# ML estimates for real and hypothetical materials (not calculations)

Crystal; Method; Remark; Young's modulus E [GPa]
a-Sb0.56Te0.44; ML-r2SCAN+rVV10; a learned potential made the glass; 24